Machine-learning estimates, not calculations

{"compound": "cubic LaZn (100)/SiO₂ (001) [I4̄2d]", "method": "ML-r2SCAN+rVV10", "remark": "this method failed a lab check: work of separation", "ideal work of separation [J m⁻²]": 2.75}
{"compound": "orthorhombic GeSe (001)/cubic BaF₂ (111)", "method": "ML-r2SCAN+rVV10", "ideal work of separation [J m⁻²]": 0.19}
{"compound": "Cu3Au-type PaIr₃ (111)/cubic MgTe₂ (100)", "method": "ML-r2SCAN+rVV10", "remark": "this method failed a lab check: work of separation", "ideal work of separation [J m⁻²]": 2.08}
{"compound": "monoclinic TaSb₂ (201̄)/tetragonal MgF₂ (100)", "method": "ML-r2SCAN+rVV10", "remark": "this method failed a lab check: work of separation", "ideal work of separation [J m⁻²]": 0.23}
{"compound": "hexagonal NiSb (101̄1)/PbFCl-type LaSF (001)", "method": "ML-r2SCAN+rVV10", "remark": "this method failed a lab check: work of separation", "ideal work of separation [J m⁻²]": 1.23}
{"compound": "tetragonal MgH₂ (100)/zircon-type HfSiO₄ (110)", "method": "ML-r2SCAN+rVV10", "ideal work of separation [J m⁻²]": 2.01}
{"compound": "cubic Co₂MnSi (111)/trigonal Ge₂As₂Te₅ (0001)", "method": "ML-r2SCAN+rVV10", "remark": "this method failed a lab check: work of separation", "ideal work of separation [J m⁻²]": 2.35}
{"compound": "LaScO₃ (001) with a CuZn (110) overlayer", "method": "ML-r2SCAN+rVV10", "remark": "this method failed a lab check: a work of adhesion's change between two substrates", "ideal work of separation [J m⁻²]": 1.05}